Estimates for ideal, clean interfaces

## I4/mmm Hf3Te2(001) on top of Pm-3m SrHg(100)
ML-estimated r2SCAN+rVV10 results
W_sep: 1.06 J/m2

## Mo-terminated MoB2(0001) (rhombohedral MoB2 type)–Fe(110) interface
ML-estimated r2SCAN+rVV10 results
remark: this method has passed no lab check, and failed one on pairs that react
W_sep: 5.14 J/m2

## Pnma HfSi(110) on Pnma IrGe(001)
ML-estimated r2SCAN+rVV10 results
W_sep: 3.15 J/m2

## P4_2/mnm MoO2(100) on top of P-6m2 LiPd(10-10)
ML-estimated r2SCAN+rVV10 results
W_sep: 1.41 J/m2